Machine-learning estimates, not calculations

ML-predicted r2SCAN gives Hf on the Si site paired with a Si vacancy with charge 0 in Si [Fd-3m] (diamond-cubic) a migration enthalpy of 2.29 eV.